| formula | space group | case | method | remark | ε(+/0) − E_v [eV] |
|---|---|---|---|---|---|
| cubic Nb3Si2Te5 | No. 217 | vacant Si site | ML-HSE | further charges may be stable | 0.29 |
| tetragonal BaGe2P2 | No. 105 | S at the P position | ML-HSE | further charges may be stable | 1.21 |
| monoclinic MgV2O6 (magnesium metavanadate) | No. 12 | Th at the vanadium position | ML-HSE | further charges may be stable | 1.51 |
| stillwellite-type barium borophosphate | - | Si at the B position | ML-HSE | further charges may be stable | 5.53 |
| cubic Ba2GaNbO6 | No. 225 | W at the Nb position | ML-r2SCAN with HSE06 band edges | further charges may be stable | 3.82 |
| trigonal WMoS4 | No. 164 | Nb at the Mo position | ML-r2SCAN+rVV10 with HSE06 band edges | further charges may be stable | 0.01 |
| Y8AgSn8Au7Se3S21 | C2/m | Cl on S's site | ML-HSE | further charges may be stable | 1.14 |
| Ga8Si3GeTe5 | I-42d | Si on Ga's site | ML-HSE | further charges may be stable | 1.23 |
| trigonal TiS2 (titanium disulphide) | No. 164 | interstitial H atom | ML-r2SCAN+rVV10 with HSE06 band edges | further charges may be stable | 0.60 |
| tetragonal Sc2K2O2TeS | No. 99 | vacant S site | ML-HSE | further charges may be stable | 1.67 |
| monoclinic Ag2In2Te3S | No. 5 | Zr at the In position | ML-HSE | further charges may be stable | 1.04 |
| Ga2O3 | Cc | Ga vacancy | ML-HSE | further charges may be stable | 1.44 |